Properties predicted by machine learning for real and hypothetical materials.

ML-DFT-r2SCAN gives Sc4GeN2 (Cmcm) a universal anisotropic index of 0.145. ML-DFT-r2SCAN predicts that Ag2CuP2O7 (C2/c) has a universal anisotropic index of 3.9. ML-r2SCAN+rVV10 predicts that HgMgTe2 (P-4m2) has a universal anisotropic index of 1.10. ML-DFT-r2SCAN gives Ta5W4Zn (P4/mmm) a universal anisotropic index of 0.112.